Read every value below as a machine-learned estimate of what the stated method would give, not as a calculation or measurement. Some random noise has been added.

Here the binding energy of the complex (energy released on pairing) for neutral pair from neutral constituents for the Bi_F–As_F pair in CaF2 (Fm-3m) is given by ML-predicted HSE06 as about 3.2 eV.
The short answer is that the ML-predicted HSE06 Eb (positive if bound) for neutral defects for the Li-In pair (LiGe–InGe) in zinc-blende Si0.5Ge0.5 (F-43m, modeled as an ordered alloy) is 1.4 eV.
Evaluating the E_bind (neutral pair from neutral constituents, positive if bound) for the (Ti_{i}–Zr_{i}) defect complex in diamond-cubic Ge with ML-predicted HSE06 gives 1.56 eV.
Next is the Li_Ga–Ti_i center in GaSb, where ML-predicted HSE06 puts the pairing energy (neutral pair from neutral constituents, > 0 is attractive) at 2.0 eV.
In the case of a zirconium interstitial paired with a boron substitutional on silicon in zincblende SiGe (#216, ordered arrangement of the alloy atoms), the binding energy (isolated defects minus complex) for neutral defects from ML-predicted HSE06 is 1.6 eV.
Our ML-predicted HSE06 estimate of the attachment energy (one extra neutral interstitial joining a neutral cluster, positive if bound) for the complex formed when interstitial C joins a vacancy with two Te on neighbouring lattice sites in Ge is 2.2 eV.
For the antimony (0001)/fluorite-type cobalt disilicide (110) interface after the addition of 1.3e15 atoms/cm² of C (remark: this method has passed no lab check, and failed one on pairs that react), the separation energy per unit area (after relaxation, impurity kept on the side that minimizes the energy) expected from ML-predicted r2SCAN+rVV10 is 0.5 J/m2.
For reference, the ML-predicted HSE06 pair binding energy (neutral pair from neutral constituents, isolated defects minus complex) for a nitrogen atom occupying a fluorine lattice site neighboring a sulfur atom occupying a fluorine lattice site in cubic CaF₂ is 3.7 eV.
Estimated segregation energy (energy change on moving the dopant from inside the semiconductor to its most stable interface site) for the RhSn2/silicon (111) interface with an interstitial Nb atom (remark: an idealized interface) (ML-predicted r2SCAN): -1.7 eV.
Q: What is the ML-predicted r2SCAN dopant segregation energy (best interface site relative to the semiconductor interior, negative if the interface is preferred) for the Ga_Si substitutional defect sitting between the erbium monosilicide film and the silicon (110) surface (remark: an idealized interface)? A: -0.81 eV.
The relaxed interfacial work of separation obtained with ML-predicted r2SCAN for the iridium (111)/orthorhombic perovskite-type calcium stannate (001) junction incorporating a sheet density of 1.0e15 H atoms per cm² (remark: not checked against measurements) is 0.5 J/m2.
The binding energy of the complex (energy cost of separating the pair) for neutral pair from neutral constituents obtained with ML-predicted HSE06 for a tin–vacancy defect pair (Sn(Ca)–V(F)) in fluorite calcium difluoride is 0.54 eV.
Here the best-site segregation energy for HfRh on silicon (111) with the Ni_i defect at the interface (remark: an idealized interface) is given by ML-predicted r2SCAN as -1.60 eV.
Within ML-predicted HSE06, the binding energy of the complex (energy cost of separating the pair) for neutral defects for the Mn-C pair (Mn<sub>i</sub>–C<sub>O</sub>) in α-quartz GeO<sub>2</sub> comes to 4.9 eV.
The ML-predicted HSE06 functional places the complex binding energy (neutral defects, energy released on pairing) for the O(i)-V(Se) complex in zinc monoselenide (ZnSe) at 5.3 eV.
Property: relaxed work of separation (cost per unit area of detaching the film, with the impurity on the more favourable face); system: rock salt-type niobium nitride (001) coated with chromium (110), with a sheet density of 5.2e14 S atoms per cm² at the boundary (remark: not checked against measurements); ML-predicted r2SCAN value: 0.5 J/m2.
